glassy ZrO2-SiO2-HfO2 (molar ratio 75:18:7) | ML-r2SCAN+rVV10 (remark: a learned potential made the glass) | formation energy E_f: -3.54 eV/atom
glassy HfO2–MgO (74 mol% HfO2, 26 mol% MgO) | ML-r2SCAN+rVV10 (remark: a learned potential made the glass) | formation energy E_f: -3.59 eV/atom
amorphous Ni67Hf33 oxynitride with 21% N | ML-r2SCAN+rVV10 (remark: a learned potential made the glass) | formation energy E_f: -2.08 eV/atom
glassy SiO2–B2O3–TiO2–Na2O (60.7 mol% SiO2, 10.1 mol% B2O3, 20.2 mol% TiO2, 8.9 mol% Na2O) | ML-r2SCAN+rVV10 (remark: a learned potential made the glass) | formation energy E_f: -2.89 eV/atom
glassy Sb56Te26Se18 | ML-r2SCAN+rVV10 (remark: a learned potential made the glass) | formation energy E_f: 0.00 eV/atom
glassy TeO2–SiO2–Ga2O3–HfO2 (72.6 mol% TeO2, 17.9 mol% SiO2, 5.3 mol% Ga2O3, 4.2 mol% HfO2) | ML-r2SCAN+rVV10 (remark: a learned potential made the glass) | formation energy E_f: -1.58 eV/atom
glassy Ta2O5–Al2O3–Bi2O3–TiO2 (51.4 mol% Ta2O5, 22.9 mol% Al2O3, 16.2 mol% Bi2O3, 9.5 mol% TiO2) | ML-r2SCAN+rVV10 (remark: a learned potential made the glass) | formation energy E_f: -2.86 eV/atom
amorphous Ti40Sb36Se24 | ML-r2SCAN+rVV10 (remark: a learned potential made the glass) | formation energy E_f: -0.48 eV/atom
glassy SiO2–Al2O3–P2O5 (64.9 mol% SiO2, 18.2 mol% Al2O3, 16.9 mol% P2O5) | ML-r2SCAN+rVV10 (remark: a learned potential made the glass) | formation energy E_f: -2.85 eV/atom
glassy As34Se28Sb21Ge17 | ML-r2SCAN+rVV10 (remark: a learned potential made the glass) | formation energy E_f: 0.00 eV/atom
amorphous Hf40Zr32Ta17Al11 oxide | ML-r2SCAN+rVV10 (remark: a learned potential made the glass) | formation energy E_f: -3.53 eV/atom
glassy SiO2–BaO–Y2O3 (54.7 mol% SiO2, 33.5 mol% BaO, 11.7 mol% Y2O3) | ML-r2SCAN+rVV10 (remark: a learned potential made the glass) | formation energy E_f: -3.32 eV/atom
glassy Se56S28Sb16 | ML-r2SCAN+rVV10 (remark: a learned potential made the glass) | formation energy E_f: 0.02 eV/atom
glassy Ta2O5-ZnO (molar ratio 73.9:26.1) | ML-r2SCAN+rVV10 (remark: a learned potential made the glass) | formation energy E_f: -2.90 eV/atom
amorphous Hf60La40 oxynitride with 29% N | ML-r2SCAN+rVV10 (remark: a learned potential made the glass) | formation energy E_f: -3.12 eV/atom
amorphous Si59B20Co16In5 oxynitride with 47% N | ML-r2SCAN+rVV10 (remark: a learned potential made the glass) | formation energy E_f: -1.78 eV/atom
glassy Y2O3–SiO2–La2O3 (43.5 mol% Y2O3, 38.7 mol% SiO2, 17.7 mol% La2O3) | ML-r2SCAN+rVV10 (remark: a learned potential made the glass) | formation energy E_f: -3.65 eV/atom
amorphous Sb88Nb12 oxide | ML-r2SCAN+rVV10 (remark: a learned potential made the glass) | formation energy E_f: -1.59 eV/atom
glassy Ta2O5–SiO2–ZrO2–HfO2 (41.8 mol% Ta2O5, 35.5 mol% SiO2, 17 mol% ZrO2, 5.7 mol% HfO2) | ML-r2SCAN+rVV10 (remark: a learned potential made the glass) | formation energy E_f: -3.09 eV/atom
amorphous Te50Al50 oxynitride with 17% N | ML-r2SCAN+rVV10 (remark: a learned potential made the glass) | formation energy E_f: -1.87 eV/atom
melt-quenched amorphous Fe36Co34B30 | ML-r²SCAN (remark: a learned potential made the glass) | formation energy E_f: -0.03 eV/atom
glassy H27Si73 (mass density 2.713 g cm⁻³) | ML-r2SCAN+rVV10 (remark: a learned potential made the glass) | formation energy E_f: 0.28 eV/atom
amorphous Fe72Zr19B9 | ML-r²SCAN (remark: a learned potential made the glass) | formation energy E_f: 0.03 eV/atom
amorphous Si87B13 at 2.225 g/cm³ | ML-r2SCAN+rVV10 (remark: a learned potential made the glass) | formation energy E_f: 0.32 eV/atom
glassy ZnO–In2O3–Al2O3 (73.4 mol% ZnO, 15.2 mol% In2O3, 11.4 mol% Al2O3) | ML-r2SCAN+rVV10 (remark: a learned potential made the glass) | formation energy E_f: -1.93 eV/atom
glassy B2O3–Y2O3–CaO–HfO2 (28.8 mol% B2O3, 15.1 mol% Y2O3, 28.8 mol% CaO, 27.3 mol% HfO2) | ML-r2SCAN+rVV10 (remark: a learned potential made the glass) | formation energy E_f: -3.29 eV/atom
glassy H15N46Si39 (mass density 2.355 g cm⁻³) | ML-r2SCAN+rVV10 (remark: a learned potential made the glass) | formation energy E_f: -0.85 eV/atom
amorphous In38Sn33Ge22Al7 oxide | ML-r2SCAN+rVV10 (remark: a learned potential made the glass) | formation energy E_f: -1.85 eV/atom
glassy Ta2O5-SiO2-Nb2O5 (molar ratio 79.8:16.5:3.7) | ML-r2SCAN+rVV10 (remark: a learned potential made the glass) | formation energy E_f: -3.01 eV/atom
melt-quenched amorphous Ca55La23Al22 | ML-r²SCAN (remark: a learned potential made the glass) | formation energy E_f: 0.00 eV/atom
melt-quenched amorphous Ca58Hf23Fe16B3 | ML-r²SCAN (remark: a learned potential made the glass) | formation energy E_f: 0.18 eV/atom
glassy Si0.81Mg0.19O1.1N0.47 | ML-r2SCAN+rVV10 (remark: a learned potential made the glass) | formation energy E_f: -2.33 eV/atom